Calculated results with some random noise added

[approximate HSE06] baddeleyite-type HfO2, O atom at an interstitial site beside Zr substituting for Hf: location of ε(+2/0) above the valence band edge = 1.16 eV
[approximate HSE06] β-Si3N4, Hf at a Si site next to substitutional P on the Si sublattice: +1/-1 ionization level above the VBM = 3.87 eV
[approximate HSE06] SiGe, ordered as zinc blende (the real alloy is random), nearest-neighbor pair of Sn on the Ge site and substitutional Ga on the Si sublattice (remark: Sn_Ge(0) can rearrange into a lower defect): binding energy of the neutral pair = 0 eV
[approximate HSE06] Hf0.5Zr0.5O2 in hafnia's polar orthorhombic form, with Hf and Zr in alternate (001) planes, W_Hf substitution (remark: some electrons of W_Hf(-4) may be the host's own; some electrons of W_Hf(-6) may be the host's own; W_Hf(-6) may not be converged; the host may rearrange around W_Hf(-6)): -4/-6 level, VBM-referenced = 5.43 eV
[approximate HSE06] wurtzite ZnO, Ga on Zn's site next to Na on Zn's site (remark: a level of Na_Zn may be missing): pair binding energy for a Fermi level at mid-gap = 0.78 eV
[approximate HSE06] 4H-SiC, nearest-neighbour pair of C on the Si sublattice and the C-on-Si substitution: binding energy (positive if they attract) (C_Si(0) + C_Si(0) + 2 h⁺ → C_Si–C_Si(+2)) = 0.2 eV
[approximate HSE06] α-quartz GeO2, 1NN complex of the O monovacancy with the O vacancy: equilibrium binding energy at mid-gap = 0.25 eV
[approximate r2SCAN] GaAs (F-43m), Cr migration by the interstitial mechanism, zinc-blende, charge +1, unpaired electrons: 5: diffusion barrier (in all three dimensions) = 0.4 eV
[approximate HSE06] InGaZnO4 (P2/m), Mg occupying one Zn site and Al on the Ga sublattice side by side, an ordered alloy: equilibrium binding energy at the valence band's top = -0.29 eV
[approximate HSE06] α-Al2O3, Si replacing an Al atom: +1/-1 level relative to the VBM = 6.97 eV
[approximate HSE06] monoclinic Ga2O3, nearest-neighbor pair of N substituting for O and a Ge_Ga substitution: binding energy for E_F pinned at mid-gap = 0.53 eV
[approximate HSE06] wurtzite BeO, substitutional F on the O site as a nearest neighbour of substitutional Li on the Be site: reaction energy gain for F_O(+1) + Li_Be(-1) → F_O–Li_Be(0) = 0.95 eV
[approximate HSE06] rhombohedral LaAlO3, Si on Al's site next to interstitial H (remark: Si_Al–H_i(+2) is lower with its parts further apart): energy of the +2/0 transition below the conduction band bottom = 1.35 eV
[approximate HSE06] zinc-blende InP, nearest-neighbor pair of O on the P site and a C_P substitution: Fermi-level-dependent binding energy at mid-gap = 0.61 eV
[approximate HSE06] zinc-blende CdTe, nearest-neighbour pair of a vacancy left by a missing Cd atom and In substituting for Cd: binding energy (Fermi level at mid-gap) = 0.58 eV
[approximate HSE06] diamond cubic Si (Fd-3m), Ge on Si's site next to a vacancy of Si (remark: the host may rearrange around Ge_Si–v_Si(-2); the host may rearrange around v_Si(-2)): pair binding energy for a Fermi level at the conduction band's bottom = 0.05 eV